Ta2Se deposited on AlGaN2 (000-1) / ML-r2SCAN with HSE06 band edges (remark: this method failed a lab check) / Schottky barrier height for electrons: 2.22 eV
monolayer ZrSe3 on Hf(0001) / ML-r2SCAN+rVV10 with HSE06 band edges (remark: this method failed a lab check) / Schottky barrier height for electrons: 0.10 eV
ordered InS0.5Te0.5 (P-3m1), (0001) facet / ML-r²SCAN / r²SCAN adsorption energy of N: 2.69 eV
LaCaSi2 (P4/nmm) / ML-r²SCAN / G-modulus: 39.2 GPa
Fm-3m NbN (100)/Pbcn AlTaO4 (010) / ML-r2SCAN+rVV10 with HSE06 band edges (remark: this method failed a lab check) / Schottky barrier height for electrons: 0.54 eV
amorphous Hf0.42Ba0.3Si0.21Zr0.07O1.7 / ML-r2SCAN+rVV10 (remark: a learned potential made the glass) / energy of formation ΔEf: -3.47 eV/atom
Cs2Cd3Se4 (P6_3/mmc), Se vacancy / ML-r2SCAN+rVV10 with HSE06 band edges (remark: further charges may be stable) / (1+/0) CTL above the VBM: 1.03 eV
ScMgAu (P-62m) / ML-r²SCAN / predicted band gap: 0.00 eV
SrAu2O4 (I4_1/a) / ML-r²SCAN / isotopically pure average lattice thermal conductivity at 300 K (r2SCAN, BTE): 15.7 W m-1 K-1
Li2Pd3Cu3 (Pmmm), (114) surface / ML-RPBE / energy of adsorption of OH (GGA-RPBE): -0.37 eV
W (110) on AlN (10−10) / ML-r2SCAN+rVV10 with HSE06 band edges / Schottky barrier height for electrons: 2.78 eV
TiSn2MoS3O3 (R3c) / ML-r2SCAN+U (remark: without LO-TO splitting) / highest Γ-point phonon frequency: 664 cm⁻¹
La2TaON3 (Immm), (110) facet / ML-r²SCAN / E_surf: 1.17 J/m2
AlS in bilayer form / ML-r2SCAN+rVV10 (remark: this method failed a lab check) / ideal work of separation: 0.225 J/m2
Li2TlAlO4 (I-42m) / ML-r2SCAN+U / effective mass of holes: 2.49 mₑ
Be5Au deposited on Ge (100) / ML-r2SCAN with HSE06 band edges (remark: this method failed a lab check) / Schottky barrier height for electrons: 0.64 eV